All results below come from a machine-learned surrogate that estimates what the named method would give; none is a calculation or measurement. Some random noise has been added.

Property: work of adhesion (energy per area to part the interface into relaxed surfaces, leaving the impurity where the energy is lower); system: W(110)/Hf-ended SrHfO3(101) (orthorhombic perovskite structure) with B at 0.56 monolayer coverage between film and substrate (remark: not checked against measurements); ML-predicted r2SCAN value: 1.4 J/m2.
In the case of the Cu(111)-on-bixbyite-type Y2O3(110) interface carrying 11.4 atoms of N per square nanometre (remark: not checked against measurements), the relaxed separation work (lower of the values for leaving the impurity on the film or on the substrate) from ML-predicted r2SCAN is 0.2 J/m².
For the work of separation for La(001) in contact with B-ended TiB2(0001) (aluminium diboride structure) across an interface containing a sheet density of 5.3e14 B atoms per cm² (remark: this method has passed no lab check, and failed one on pairs that react), the ML-predicted r2SCAN+rVV10 value is 4.05 J/m2.
The value we adopt for the ML-predicted r2SCAN work of separation (relaxed separated slabs minus the joined interface, per unit area, with the impurity on its preferred side) of the NiAl(110)/Si-ended FeSi-type CoSi(111) boundary decorated with S at a coverage of 1/4 ML (remark: not checked against measurements) is 1.00 J/m2.
If you need the interfacial work of separation for Al3Sc(111) on TiSi2(001) (C49 structure) with S impurities at 1.3e15 cm⁻² trapped beneath the film (remark: not checked against measurements), ML-predicted r2SCAN gives about 1.5 J/m2.
We consider W(110) in contact with N-ended TaN(11-21) (ε-TaN structure) across an interface containing F at 13.6 atoms per nm² (remark: not checked against measurements), for which the ML-predicted r2SCAN work of separation after relaxation is 0.1 J/m².
The ML-predicted r2SCAN functional places the work of separation (relaxed, with the impurity staying on whichever surface gives the lower energy) for Ni(001) in contact with lithium niobate-type LiTaO3(11-20) across an interface containing S at an areal density of 11.1 nm^-2 (remark: not checked against measurements) at 0.2 J/m2.
Note on the Re(0001)/rutile-type TiO2(101) junction incorporating H at a dose of 1.0e15 cm^-2 (remark: not checked against measurements): relaxed work of separation (cost per unit area of detaching the film, with the impurity on the more favourable face) with ML-predicted r2SCAN is 0.6 J/m².
If you need the relaxed adhesion energy (work per area to split the interface, minimized over which surface keeps the impurity) for Nb(110) in contact with fluorite-type BaF2(110) across an interface containing 13.4 atoms/nm² of N (remark: not checked against measurements), ML-predicted r2SCAN gives about 0.75 J/m2.
The relaxed separation work obtained with ML-predicted r2SCAN+rVV10 for Os(0001) on PdCoO2(01-12) (delafossite structure) with 1.0e15 atoms/cm² of B trapped beneath the film (remark: this method has passed no lab check, and failed one on pairs that react) is 3.4 J/m².
Note on the Mg(0001)/YOF(0001) (rhombohedral oxyfluoride structure) interface with S at an areal density of 5.8 nm^-2 (remark: this method failed a lab check: a work of adhesion's change between two substrates): relaxed work of separation (cost per unit area of detaching the film, with the impurity on the more favourable face) with ML-predicted r2SCAN+rVV10 is 0.6 J/m2.
As for Cu(111) on TiSi-ended Mn5Si3-type Ti5Si3(0001) with a sheet density of 1.0e15 F atoms per cm² trapped beneath the film (remark: not checked against measurements), the impurity-modified work of separation with ML-predicted r2SCAN comes out at 0.41 J/m².
In the ML-predicted r2SCAN+rVV10 description of B-ended NbB2(0001) (aluminium diboride structure) covered first with N at an areal density of 6.9 nm^-2 and then with Os(0001) (remark: this method has passed no lab check, and failed one on pairs that react), the relaxed separation work is about 2.17 J/m².
The ML-predicted r2SCAN+rVV10 data give the film-substrate work of separation (including relaxation, with the impurity remaining on the surface where it is more stable) for B-ended aluminium diboride-type ZrB2(0001) coated with RuAl(110), with a sheet density of 1.2e15 O atoms per cm² at the boundary (remark: this method has passed no lab check, and failed one on pairs that react) as 1.5 J/m².
For the relaxed separation energy per unit area of an overlayer of NiAl(110) on ZrC(001) (rock salt structure) with a sheet density of 7.5e14 Mn atoms per cm² at the buried interface (remark: this method has passed no lab check, and failed one on pairs that react), ML-predicted r2SCAN+rVV10 yields 3.36 J/m².
As for the interface between Al3Sc(111) and TiSi(001) (FeB structure) containing 1/2 ML of C (remark: not checked against measurements), the relaxed separation work (lower of the values for leaving the impurity on the film or on the substrate) with ML-predicted r2SCAN comes out at 2.0 J/m2.
With exchange and correlation described by ML-predicted r2SCAN, the relaxed film-substrate work of separation for K(110)/rock salt-type TiN(110) with S at a coverage of 1/2 ML between film and substrate (remark: not checked against measurements) is 1.0 J/m2.
The relaxed interfacial work of separation for a film of Pt(111) on VN(001) (rock salt structure) with 9.8e14 atoms/cm² of O at the interface (remark: this method has passed no lab check, and failed one on pairs that react), according to ML-predicted r2SCAN+rVV10, is about 0.47 J/m².
